1. YGa2Bi2 [Cmcm]: ML-r²SCAN electronic density of states at the Fermi level N(EF) 0.375 per eV per atom
2. In3Cu2V4 [C2/m]: ML-r²SCAN universal elastic anisotropy (AU) 1.38
3. CuMg2NiO4 [Imma]: ML-HSE energy gain of the FM state over the most stable alternative spin configuration -38 meV per magnetic atom
4. Sc2Cr2InFe3Au3 [P4/mmm]: ML-r²SCAN r.m.s. Fermi speed 3.41 ×10⁵ m/s
5. SrGeO3 [R3c], interstitial H: ML-DD-RSH-CAM (remark: further charges may be stable) Ec − ε(0/−) 0.19 eV
6. LiGa2AlTe3 [P2/c]: ML-HSE estimated Eg^dir (with SOC) 1.62 eV
7. BaGa2C2 [P4/mbm]: ML-r²SCAN E_coh 4.51 eV per atom
8. BeMn5FeO12 [P1]: ML-r2SCAN+U+rVV10 universal elastic anisotropy (AU) 2.07
9. Sr2NbLaO6 [I4/mmm]: ML-r2SCAN+U zero-point energy 51.6 meV per atom
10. AlNS2Cl4 [Pnma]: ML-r2SCAN+rVV10 estimated volume deformation potential of the minimum direct band gap 0.52 eV
11. CuMg2BiSe4 [I-42m]: ML-r²SCAN longitudinal piezoelectric e constant maximised over direction 0.29 C/m²
12. Al26ZnAg3Sn3 [P4/mmm]: ML-r²SCAN ε″ (interband, 1.5 eV) 41.6
13. Ti-terminated 312 MAX-type titanium silicon carbide (0001)/silver(111) interface: ML-r2SCAN+rVV10 (remark: this method failed a lab check) work of adhesion Wad (at most 2γ_metal) 2.49 J m⁻²
14. Ca2YSn9 [P4/mmm]: ML-r²SCAN best-axis ρλ 14.6 ×10⁻¹⁶ Ω m²
15. Li3Pb2PaS6 [C2/m]: ML-r²SCAN r2SCAN Eg w/o SOC 1.63 eV
16. ZnCo2Se4 [Fd-3m]: ML-r²SCAN Debye temperature θD 346 K